Properties predicted by machine learning for known or invented materials (not first-principles results).

Task: estimate the ML-DFT (r2SCAN) result for TiBe2Se4 (I-4) (at 300 K).
Answer: median group velocity of heat-carrying phonons 2.28 km s⁻¹